{"formula": "Ce₂NCl₃", "sg": "#88", "xc": "ML-HSE", "estimated band gap [eV]": 3.59}
{"formula": "Fe₂Ru₆YLa₃", "sg": "#166", "xc": "ML-r²SCAN", "estimated band gap [eV]": 0.00}
{"formula": "SbI3", "sg": "R-3", "case": "Si on Sb's site", "xc": "ML-r²SCAN+rVV10 with HSE06 band edges", "remark": "further charges may be stable", "charge-state transition level (0/-) referenced to the VBM [eV]": 1.31}
{"formula": "amorphous Si₀.₅₆La₀.₃₆Y₀.₀₈O₁.₇₈", "xc": "ML-HSE", "remark": "a learned potential made the glass", "estimated Eg (with band tails) [eV]": 5.79}
{"formula": "CoAl₆BeCaO₁₂", "sg": "#166", "xc": "ML-r²SCAN+U", "remark": "without LO-TO splitting", "highest-frequency Γ mode without LO–TO splitting [cm⁻¹]": 894}
{"formula": "RaCoCl4", "sg": "I41/amd", "xc": "ML-r²SCAN+U+rVV10", "CBM effective mass [m₀]": 29}
{"formula": "amorphous Ge24As7Si15Te54", "xc": "ML-r²SCAN with HSE06's shift", "remark": "a learned potential made the glass; this method failed a lab check", "estimated Eg (Tauc) [eV]": 0.70}
{"formula": "GaPd₃Sc", "sg": "#221", "case": "(111) surface plane", "xc": "ML-r²SCAN+rVV10", "WF [eV]": 4.52}
{"formula": "amorphous Ga₀.₇La₀.₃O₁.₅ on 4H-SiC", "xc": "ML-r²SCAN with hybrid band edges", "remark": "a learned potential made the glass; this method failed a lab check", "conduction-edge offset (barrier for electrons) [eV]": -0.32}
{"formula": "Hf₃Si₂/6H-SiC(0001) stack", "xc": "ML-r²SCAN with HSE06 band edges", "remark": "this method failed a lab check", "electron injection barrier [eV]": 0.72}
{"formula": "monolayer antimonene on Pt3Sn(111)", "xc": "ML-r²SCAN+rVV10", "unrelaxed interfacial cleavage energy [J m-2]": 1.66}
{"formula": "amorphous Ta₀.₅B₀.₃₅Nb₀.₀₉N₀.₀₆", "xc": "ML-r²SCAN", "remark": "a learned potential made the glass", "gravimetric density [g/cm3]": 13.00}
{"formula": "Nb₃Ga₂/H-terminated diamond(110) stack", "xc": "ML-r²SCAN with HSE06 band edges", "remark": "this method failed a lab check", "electron injection barrier [eV]": 4.91}
{"formula": "BaF₂(110) [Fm3̄m]/ScTaO₄(110) [P2/c] heterostructure, fit 2", "xc": "ML-r²SCAN+rVV10 with HSE06 band edges", "valence band offset ΔEv (positive if lower in ScTaO₄) [eV]": -2.19}
{"formula": "Pn-3m Cu2O(110) on Pm-3m KZnF3(110)", "xc": "ML-r²SCAN+rVV10", "remark": "this method failed a lab check", "work of interfacial separation [J m-2]": 0.94}
{"formula": "Sm3Mg6CrH24", "sg": "P42/mnm", "xc": "ML-HSE", "high-frequency relative permittivity": 4.51}